ML estimates:

When ordered BaFe2Se1.5S1.5 in Pmc21, no. 26 is calculated with ML-r²SCAN+rVV10, the bulk modulus is 45.4 GPa.
When melt-quenched amorphous Zr0.52Hf0.33Te0.15O2 is calculated with ML-r²SCAN+rVV10 (remark: a learned potential made the glass), the Young's modulus is 118 GPa.